{"formula": "BaY2CaPt", "sg": "P4/mmm", "xc": "ML-r²SCAN", "reflectivity at 650 nm [%]": 52}
{"formula": "Ir(111) on a NbC(110) substrate", "xc": "ML-r2SCAN+rVV10", "interfacial spacing d [Å]": 2.0}
{"formula": "VMgLiF₆", "sg": "P4₂nm, No. 102", "case": "calculated at 300 K", "xc": "ML-r2SCAN+U", "phonon thermal conductivity parallel to c [W m⁻¹ K⁻¹]": 4}
{"formula": "Be₇Cu₁₆PbGe₈Te₃₂", "sg": "P4̄, No. 81", "xc": "ML-r²SCAN", "reflectivity at 450 nm [%]": 34}
{"formula": "VCa₆N₅", "sg": "P6₃/mcm, No. 193", "xc": "ML-r²SCAN", "vibrational Helmholtz energy A_vib at 200 K [meV atom⁻¹]": 43}
{"formula": "RhCaH₂F₈", "sg": "C2/m, No. 12", "xc": "ML-r2SCAN+rVV10 shifted to the HSE06 gap", "birefringence in the long-wavelength limit": 0.12}
{"formula": "La₃SbAs₂", "sg": "Immm, No. 71", "xc": "ML-r2SCAN+rVV10", "reflectivity at the dip [%]": 32}
{"formula": "Pnma Cs2S(001) on P63/mmc WS2(0001)", "xc": "ML-r2SCAN+rVV10 with HSE06 band edges", "conduction band offset Ec(Cs₂S) − Ec(WS₂) [eV]": 2.5}
{"formula": "NiCaLa₂Ba", "sg": "P4/mmm, No. 123", "xc": "ML-r²SCAN", "ρλ [×10⁻¹⁶ Ω m²]": 24}
{"formula": "Sr₂NH", "sg": "Fd3̄m, No. 227", "xc": "ML-r2SCAN shifted to the HSE06 gap", "photon energy hν at the 1 per micron onset of direct absorption [eV]": 2.7}
{"formula": "Pd₄Hg₄LaCa₂Ba", "sg": "Immm, No. 71", "xc": "ML-r²SCAN", "density ρ [g/cm^3]": 9.0}
{"formula": "Se8H13F2P3O3Po", "sg": "P21", "xc": "ML-r2SCAN+rVV10", "mh* (DOS) [m0]": 3.7}
{"formula": "Ba₅K₂Si₄As₂", "sg": "P2₁, No. 4", "xc": "ML-r2SCAN+rVV10", "highest LO phonon frequency at Γ [cm⁻¹]": 393}
{"formula": "Sn₄Cu₃PtSr₂", "sg": "P4̄m2, No. 115", "xc": "ML-r²SCAN", "cohesive energy (E_coh) [eV per atom]": 3.8}
{"formula": "IrRh₁₄Mn", "sg": "P4/mmm, No. 123", "xc": "ML-r²SCAN", "degree of transport spin polarisation [%]": -1}
{"formula": "PdCuSi", "sg": "Pnma", "xc": "ML-r²SCAN", "ρλ along the worst axis [×10⁻¹⁶ Ω m²]": 17}